Crystal, Functional, Remark, Gap slope with pressure [meV/GPa]
orthorhombic perovskite LaTmO3, ML-r2SCAN, 4f levels left out, 10